Machine-learning estimates for possibly hypothetical materials

an ML model of the study of adsorption in HSE06 (starting from r2SCAN's structures) gives a (001)-oriented KIrZrGeZn surface (space group Imm2, #44) an E_ads(C) from HSE06 of 4.08 eV.
ML-rev-vdW-DF2 gives GaAlSSe2 (space group P21/m, #11) an estimated E_g of 1.48 eV.
ML-HSE06 on a learned potential's paths gives O migration by the vacancy mechanism in Ac3YO6 (space group Ia-3) (charge: -2, path: the easiest) a migration energy of 0.77 eV.
ML-DFT-LDA gives a (103)-oriented Nd5Cr6Ge3N4 surface (space group I-42m, #121) an E_vac − E_F of 3.47 eV.
ML-r2SCAN+rVV10 predicts that LiAl3 (space group I4/mmm, #139) (remark: without LO-TO splitting) has a highest-frequency Γ mode without LO–TO splitting of 392 cm-1.
ML-r2SCAN+rVV10 gives Bi3As9Rh4Se6 (space group Cmcm, #63) an estimated E_g of 0.00 eV.
ML-HSEsol gives BaCa9Ti16Hg3C3O48 (space group P-1, #2) an enthalpy of formation of -2.88 eV atom⁻¹.
ML-r2SCAN+U predicts that Bi7Cu16SeO32 (space group C2) (at 300 K) has a κ_L (isotopically pure) of 2.65 W/(m K).
ML-r2SCAN meta-GGA predicts that a (0001)-oriented TiSi23N32 surface (space group R-3m, #166) has a surface energy of 2.62 J/m².
an ML model of a learned potential gives glassy Al0.81Si0.11Ta0.08Ox a ρ_mass of 3.42 g/cm³.
ML-r2SCAN+rVV10 gives Rb2SnI2Br4 (space group I4/mmm) an effective mass (holes) of 1.23 m₀.
ML-r2SCAN meta-GGA predicts that Sc11HfN12 (space group C2/m, #12) has an enthalpy of formation of -2.20 eV atom⁻¹.